Within ML-DFT-r2SCAN, the In-Ru-Ga compound InRu6Ga5 (space group Immm) is found to have a minimum unscreened plasma frequency of 5.61 eV.
Sc3PdGa2PtGe2 (space group Amm2) was studied in ML-DFT-r2SCAN, where its minimum unscreened plasma frequency equals 2.47 eV.
Within ML-DFT-r2SCAN, InGa2SnS6 (indium gallium tin sulfide) (space group R-3m) is found to have a minimum unscreened plasma frequency of 0.76 eV.
Sr6Ca4Sc2Ag15Au3 (space group Cm) was studied in ML-DFT-r2SCAN, where its minimum unscreened plasma frequency equals 2.63 eV.
Within ML-DFT-r2SCAN, Pr2DyNi3Mo4W2 (space group P-6m2) is found to have a minimum unscreened plasma frequency of 2.46 eV.
Within ML-DFT-r2SCAN, the Y-Co-Ru-Fe compound Y2CoRu5Fe2 (space group P4/mbm) is found to have a minimum unscreened plasma frequency of 2.40 eV.
Within ML-DFT-r2SCAN, the Ni-Nb-Pd compound NiNb2Pd9 (space group I4/mmm) is found to have a minimum unscreened plasma frequency of 2.41 eV.
the Ga-V-Ni compound GaV2Ni2 (space group I4/mmm) was studied in ML-DFT-r2SCAN, where its minimum unscreened plasma frequency equals 2.63 eV.
SrPd9Al2 (space group P4/mmm) was studied in ML-DFT-r2SCAN, where its minimum unscreened plasma frequency equals 3.11 eV.
Within ML-DFT-r2SCAN, the Co-Pd-In compound Co2Pd3In (space group Cmmm) is found to have a minimum unscreened plasma frequency of 4.50 eV.
the Sc-Cu-Ga compound Sc3CuGa3 (space group C2/m) was studied in ML-DFT-r2SCAN, where its minimum unscreened plasma frequency equals 1.96 eV.
Ca3Y3CuGe2 (calcium yttrium copper germanide) (space group P-62m) was studied in ML-DFT-r2SCAN, where its minimum unscreened plasma frequency equals 0.97 eV.
Within ML-DFT-r2SCAN, ZrTaTi2Al2 (space group P2/m) is found to have a minimum unscreened plasma frequency of 2.04 eV.
ZnSi2As3 (space group Cc) was studied in ML-r2SCAN+rVV10, where its minimum unscreened plasma frequency equals 2.28 eV.
the La-Fe-Al compound LaFe4Al8 (space group I4/mmm) was studied in ML-DFT-r2SCAN, where its minimum unscreened plasma frequency equals 2.91 eV.
Hf3Ir2Si3 (space group Cmcm) was studied in ML-DFT-r2SCAN, where its minimum unscreened plasma frequency equals 3.04 eV.
Within ML-r2SCAN+rVV10, the Mg-Pt-Bi compound MgPtBi (space group Pnma) is found to have a minimum unscreened plasma frequency of 3.56 eV.
the Sc-Co-Ti compound Sc2CoTi (space group P4/mmm) was studied in ML-DFT-r2SCAN, where its minimum unscreened plasma frequency equals 2.28 eV.
the Zr-In-Al compound ZrIn2Al (space group I-4m2) was studied in ML-DFT-r2SCAN, where its minimum unscreened plasma frequency equals 4.22 eV.
Within ML-DFT-r2SCAN, ZrMnCrCo4Rh (space group C2/c) is found to have a minimum unscreened plasma frequency of 2.05 eV.
MnFe5Ge3 (manganese iron germanide) (space group P-31m) was studied in ML-DFT-r2SCAN, where its minimum unscreened plasma frequency equals 3.22 eV.
Within ML-DFT-r2SCAN, the Sr-Ni-Cu compound Sr2NiCu2 (space group Immm) is found to have a minimum unscreened plasma frequency of 3.15 eV.
Sr4PtGe3 (strontium platinum germanide) (space group Pmm2) was studied in ML-DFT-r2SCAN, where its minimum unscreened plasma frequency equals 1.05 eV.
Within ML-DFT-r2SCAN, La2Ir3PtAs4 (lanthanum iridium platinum arsenide) (space group P-4m2) is found to have a minimum unscreened plasma frequency of 2.39 eV.